Machine-learning estimates, not calculations

Task: estimate the surrogate r2SCAN+rVV10 result for Fm-3m Na2S(110) on I4/mmm Ca4Bi2O(001).
Answer: work per unit area to separate the interface into two free surfaces 0.48 J m⁻²